Note: every value here is a machine-learned estimate of the named method's result; none was calculated or measured. Some random noise has been added.

Density functional theory with ML-r2SCAN puts the relaxed interfacial work of separation for Al3Sc(111)/TaN(001) (rock salt type) with 7.6e14 atoms/cm² of S between film and substrate (remark: not checked against measurements) at 1.2 J/m^2.
With the ML-r2SCAN functional, the relaxed work of adhesion for scheelite-type LiYF4(101) covered first with 9.9e14 Mg atoms per square centimetre and then with Nb(110) (remark: not checked against measurements) works out to about 0.7 J/m^2.
Within the ML-r2SCAN approximation, the interfacial work of separation (both surfaces relaxed, impurity retained by the one that binds it more strongly) for the Zn(0001)/FeB-type HfSi(111) junction incorporating a sheet density of 1.3e15 F atoms per cm² (remark: not checked against measurements) takes the value about 0.1 J/m^2.
With exchange and correlation described by ML-r2SCAN+rVV10, the relaxed work of separation (cost per unit area of detaching the film, with the impurity on the more favourable face) for the Mo(110)/Mo-terminated cubic perovskite-type SrMoO3(001) interface with Si at a dose of 4.8e14 cm^-2 (remark: this method has passed no lab check, and failed one on pairs that react) is about 2.05 J/m^2.
ML-r2SCAN+rVV10 work of separation (relaxed, with the impurity staying on whichever surface gives the lower energy) for an overlayer of W(110) on N-terminated TaN(10-12) (tungsten carbide type) with S at an areal density of 2.3 nm^-2 at the buried interface (remark: this method has passed no lab check, and failed one on pairs that react): 2.7 J/m^2.
